Properties predicted by machine learning for real and hypothetical materials (not first-principles results).

crystal, theory, remark, V_th shift [V]
amorphous SiO2–HfO2 dielectric stack incorporating a layer of Ba–Yb–O with cation fractions of 75% Ba and 25% Yb, ML-DFT (r2SCAN), a learned potential made the glass; this method failed a lab check; the HfO2 is largely crystalline, -1.164
amorphous SiO2–HfO2 dielectric stack incorporating a layer of Eu–Lu–O with cation fractions of 50% Eu and 50% Lu, ML-DFT (r2SCAN), a learned potential made the glass; this method failed a lab check; the HfO2 is largely crystalline, -0.353
amorphous SiO2–HfO2 dielectric stack incorporating a layer of Ba–Ho–O with cation fractions of 50% Ba and 50% Ho, ML-DFT (r2SCAN), a learned potential made the glass; this method failed a lab check; the HfO2 is largely crystalline, -0.921
amorphous SiO2/HfO2 with an oxide layer of 75% Cs and 25% La, ML-DFT (r2SCAN), a learned potential made the glass; this method failed a lab check; the HfO2 is largely crystalline, -1.866